tetragonal Tl$_3$Cu$_8$Co$_2$S$_8$ (I4/mmm) by ML-r²SCAN, quasi-harmonic to first order => average linear CTE at 300 K (r2SCAN) 20.1 ×10⁻⁶ K⁻¹
tetragonal dizinc stannate (P4$_1$22) by ML-r2SCAN => mean linear CTE at 300 K 7.3 ×10⁻⁶ K⁻¹
trigonal CsHf$_2$Pt$_6$ (P$\bar{3}$1m) by ML-r²SCAN, quasi-harmonic to first order => average linear CTE at 300 K (r2SCAN) 12.5 ×10⁻⁶ K⁻¹
Ga2GeO5 (Pnnm) by ML-r²SCAN, quasi-harmonic to first order => average linear CTE at 300 K (r2SCAN) 7.2 ×10⁻⁶ K⁻¹
orthorhombic SrTh$_2$Si$_4$Ge (Cmcm) by ML-r²SCAN, quasi-harmonic to first order => average linear CTE at 300 K (r2SCAN) 11.5 ×10⁻⁶ K⁻¹
monoclinic Mg$_8$Y$_7$Bi$_8$GaTe$_{32}$ (Cm) by ML-r²SCAN, quasi-harmonic to first order => average linear CTE at 300 K (r2SCAN) 11.0 ×10⁻⁶ K⁻¹
Mg3CdS4 (P-62c) by ML-r²SCAN+rVV10, quasi-harmonic to first order => average linear CTE at 300 K (r2SCAN) 5.0 ×10⁻⁶ K⁻¹
monoclinic Pb$_2$Si$_2$O$_7$ (C2) by ML-r²SCAN+rVV10, quasi-harmonic to first order => average linear CTE at 300 K (r2SCAN) 4.3 ×10⁻⁶ K⁻¹
tetragonal ordered In$_{0.6}$Ga$_{0.4}$Te$_{0.4}$Se$_{0.6}$ (P4/nmm) by ML-r²SCAN+rVV10 => mean linear CTE at 300 K 15.4 ×10⁻⁶ K⁻¹
triclinic ordered BeGa$_{0.5}$Al$_{1.5}$O$_4$ (P$\bar{1}$) by ML-r²SCAN, quasi-harmonic to first order => average linear CTE at 300 K (r2SCAN) 5.5 ×10⁻⁶ K⁻¹
MgNiGa (Cmcm) by ML-r²SCAN, quasi-harmonic to first order => average linear CTE at 300 K (r2SCAN) 15.3 ×10⁻⁶ K⁻¹
monoclinic LiPaS$_3$ (C2/m) by ML-r²SCAN, quasi-harmonic to first order => average linear CTE at 300 K (r2SCAN) 18.4 ×10⁻⁶ K⁻¹
triclinic SrCaSi$_5$N$_8$ (P$\bar{1}$) by ML-r2SCAN => mean linear CTE at 300 K 4.4 ×10⁻⁶ K⁻¹
orthorhombic Ba$_4$B$_6$O$_{13}$ (Pmn2$_1$) by ML-r²SCAN, quasi-harmonic to first order => average linear CTE at 300 K (r2SCAN) 9.6 ×10⁻⁶ K⁻¹
hexagonal Ca$_5$Au$_3$ (P6$_3$/mcm) by ML-r²SCAN, quasi-harmonic to first order => average linear CTE at 300 K (r2SCAN) 17.8 ×10⁻⁶ K⁻¹
monoclinic AcNbO$_4$ (P2$_1$/c) by ML-r2SCAN => mean linear CTE at 300 K 8.6 ×10⁻⁶ K⁻¹
monoclinic dibarium titanate (P2$_1$/c) by ML-r²SCAN, quasi-harmonic to first order => average linear CTE at 300 K (r2SCAN) 12.1 ×10⁻⁶ K⁻¹
Ta3MnFeCo3Si2 (R-3m) by ML-r²SCAN, quasi-harmonic to first order => average linear CTE at 300 K (r2SCAN) 6.8 ×10⁻⁶ K⁻¹
rhombohedral niobium oxide phosphate (R3m) by ML-r²SCAN, quasi-harmonic to first order => average linear CTE at 300 K (r2SCAN) 3.3 ×10⁻⁶ K⁻¹
HfPd2S6 (P-31m) by ML-r²SCAN+rVV10, quasi-harmonic to first order => average linear CTE at 300 K (r2SCAN) 9.5 ×10⁻⁶ K⁻¹
Y4Ti3O12 (R-3) by ML-r2SCAN => mean linear CTE at 300 K 9.7 ×10⁻⁶ K⁻¹
cubic Sc$_7$HfIr$_{16}$Al$_8$ (Fm$\bar{3}$m) by ML-r2SCAN => mean linear CTE at 300 K 7.5 ×10⁻⁶ K⁻¹
hexagonal scandium diboride (P6/mmm) by ML-r²SCAN, quasi-harmonic to first order => average linear CTE at 300 K (r2SCAN) 6.1 ×10⁻⁶ K⁻¹
orthorhombic ScCoIn$_2$ (Immm) by ML-r²SCAN, quasi-harmonic to first order => average linear CTE at 300 K (r2SCAN) 14.7 ×10⁻⁶ K⁻¹